Task: estimate the ML-r²SCAN with HSE06 band edges result for V<sub>B</sub> in CoBO<sub>2</sub> [I-42d] (at the allowed chemical potentials that minimize its formation energy) (remark: further charges may be stable).
Answer: formation energy ΔE<sub>f</sub> with the Fermi level at the center of the bandgap 0.25 eV

Q: What does ML-r²SCAN with HSE06 band edges give for interstitial H in YAgMgF6 [P42nm] (in the growth that favours it most) (remark: further charges may be stable)?
A: The formation energy ΔE<sub>f</sub> with the Fermi level at the center of the bandgap is 2.13 eV.

Task: estimate the ML-r²SCAN+rVV10 with HSE06 band edges result for Al<sub>Te</sub> in KAl<sub>5</sub>P<sub>4</sub>Te<sub>2</sub> [C2] (at the allowed chemical potentials that minimize its formation energy) (remark: further charges may be stable).
Answer: formation energy ΔE<sub>f</sub> with the Fermi level at the center of the bandgap 2.44 eV

Task: estimate the ML-r²SCAN+rVV10 with HSE06 band edges result for Se<sub>P</sub> in ordered Sr<sub>0.5</sub>Ca<sub>0.5</sub>P [P-62m] (at the allowed chemical potentials that minimize its formation energy) (remark: further charges may be stable).
Answer: formation energy ΔE<sub>f</sub> with the Fermi level at the center of the bandgap 1.34 eV

Q: What does an ML model of the study of a defect (r²SCAN+rVV10, against HSE06's band edges) give for Sb on Mg's site in MgTe [P63/mmc] (remark: further charges may be stable)?
A: The formation energy of the defect with the Fermi level at mid-gap, under growth conditions that favour it is 0.63 eV.

Q: What does ML-r²SCAN with HSE06 band edges give for Pr<sub>Zn</sub> in Ba<sub>2</sub>ZnN<sub>2</sub> [I4/mmm] (at the allowed chemical potentials that minimize its formation energy) (remark: further charges may be stable)?
A: The formation energy ΔE<sub>f</sub> with the Fermi level at the center of the bandgap is 1.83 eV.

Q: What does ML-r²SCAN+rVV10 with HSE06 band edges give for C<sub>P</sub> in LaMg<sub>3</sub>P<sub>3</sub> [R-3] (at the allowed chemical potentials that minimize its formation energy) (remark: further charges may be stable)?
A: The formation energy ΔE<sub>f</sub> with the Fermi level at the center of the bandgap is 1.92 eV.

Q: What does ML-r²SCAN+rVV10 with HSE06 band edges give for Br<sub>Se</sub> in Ga<sub>2</sub>SbSe<sub>4</sub> [P4/nnc] (at the allowed chemical potentials that minimize its formation energy) (remark: further charges may be stable)?
A: The formation energy ΔE<sub>f</sub> with the Fermi level at the center of the bandgap is 0.86 eV.

Q: What does ML-r²SCAN+rVV10 with HSE06 band edges give for Li<sub>Ca</sub> in BaCa<sub>5</sub>Te<sub>6</sub> [C2/m] (at the allowed chemical potentials that minimize its formation energy) (remark: further charges may be stable)?
A: The formation energy ΔE<sub>f</sub> with the Fermi level at the center of the bandgap is 0.09 eV.

Q: What does ML-r²SCAN with HSE06 band edges give for Cl<sub>O</sub> in CsLu<sub>2</sub>AlO<sub>5</sub> [P2<sub>1</sub>/c] (at the allowed chemical potentials that minimize its formation energy) (remark: further charges may be stable)?
A: The formation energy ΔE<sub>f</sub> with the Fermi level at the center of the bandgap is 1.23 eV.

Q: What does ML-r²SCAN with HSE06 band edges give for In<sub>Sn</sub> in Sr<sub>2</sub>Sn [Pnma] (at the allowed chemical potentials that minimize its formation energy) (remark: further charges may be stable)?
A: The formation energy ΔE<sub>f</sub> with the Fermi level at the center of the bandgap is 0.19 eV.

Task: estimate the ML model of the study of a defect (r²SCAN+rVV10, against HSE06's band edges) result for C<sub>S</sub> in K<sub>6</sub>HgS<sub>4</sub> [P6<sub>3</sub>mc] (remark: further charges may be stable).
Answer: formation energy of the defect with the Fermi level at mid-gap, under growth conditions that favour it 5.02 eV

Task: estimate the ML-r²SCAN with HSE06 band edges result for Hf<sub>i</sub> in HfO<sub>2</sub> (hafnia) [Fm-3m] (at the allowed chemical potentials that minimize its formation energy) (remark: further charges may be stable).
Answer: formation energy ΔE<sub>f</sub> with the Fermi level at the center of the bandgap 2.10 eV

Q: What does ML-r²SCAN+rVV10 with HSE06 band edges give for Sb<sub>Te</sub> in Ga<sub>2</sub>Te<sub>3</sub> (gallium(III) telluride) [Cc] (at the allowed chemical potentials that minimize its formation energy) (remark: further charges may be stable)?
A: The formation energy ΔE<sub>f</sub> with the Fermi level at the center of the bandgap is 0.50 eV.

Task: estimate the ML-r²SCAN+rVV10 with HSE06 band edges result for Nb<sub>Ru</sub> in ZnRuTeO<sub>6</sub> [P2<sub>1</sub>2<sub>1</sub>2] (at the allowed chemical potentials that minimize its formation energy) (remark: further charges may be stable).
Answer: formation energy ΔE<sub>f</sub> with the Fermi level at the center of the bandgap 1.04 eV

Q: What does ML-r²SCAN with HSE06 band edges give for Sc<sub>i</sub> in ScSbO<sub>4</sub> [C2/c] (at the allowed chemical potentials that minimize its formation energy) (remark: further charges may be stable)?
A: The formation energy ΔE<sub>f</sub> with the Fermi level at the center of the bandgap is 2.81 eV.

Task: estimate the ML-r²SCAN with HSE06 band edges result for interstitial B in K2MgSiTe4 [Pc] (in the growth that favours it most) (remark: further charges may be stable).
Answer: formation energy ΔE<sub>f</sub> with the Fermi level at the center of the bandgap 2.96 eV

Q: What does an ML model of the study of a defect (r²SCAN+rVV10, against HSE06's band edges, with one trapped carrier's self-interaction removed) give for Y<sub>Sn</sub> in RbBiSnBr<sub>6</sub> [P312] (remark: further charges may be stable)?
A: The formation energy of the defect with the Fermi level at mid-gap, under growth conditions that favour it is 0.34 eV.

Task: estimate the ML model of the study of a defect (r²SCAN, against HSE06's band edges) result for Bi<sub>Ti</sub> in Ca<sub>2</sub>TiSnO<sub>6</sub> [P2<sub>1</sub>/c] (remark: further charges may be stable).
Answer: formation energy of the defect with the Fermi level at mid-gap, under growth conditions that favour it 1.24 eV

Task: estimate the ML-r²SCAN with HSE06 band edges result for V<sub>Gd</sub> in EuGd<sub>2</sub>S<sub>4</sub> [I-42d] (at the allowed chemical potentials that minimize its formation energy) (remark: further charges may be stable).
Answer: formation energy ΔE<sub>f</sub> with the Fermi level at the center of the bandgap 0.31 eV

Q: What does an ML model of the study of a defect (r²SCAN+rVV10, against HSE06's band edges, with one trapped carrier's self-interaction removed) give for Nd on Sr's site in Sr5Sb2O2 [Ima2] (remark: further charges may be stable)?
A: The formation energy of the defect with the Fermi level at mid-gap, under growth conditions that favour it is 0.07 eV.

Q: What does ML-r²SCAN with HSE06 band edges give for V<sub>Pb</sub> in PbNbF<sub>7</sub> [P2<sub>1</sub>/m] (at the allowed chemical potentials that minimize its formation energy) (remark: further charges may be stable)?
A: The formation energy ΔE<sub>f</sub> with the Fermi level at the center of the bandgap is 0.56 eV.

Q: What does an ML model of the study of a defect (r²SCAN, against HSE06's band edges) give for H<sub>i</sub> in MgP<sub>3</sub>Te [P2<sub>1</sub>] (remark: further charges may be stable)?
A: The formation energy of the defect with the Fermi level at mid-gap, under growth conditions that favour it is 1.23 eV.

Q: What does ML-r²SCAN with HSE06 band edges give for V<sub>As</sub> in arsenopyrite iron arsenic sulfide (at the allowed chemical potentials that minimize its formation energy) (remark: further charges may be stable)?
A: The formation energy ΔE<sub>f</sub> with the Fermi level at the center of the bandgap is 2.28 eV.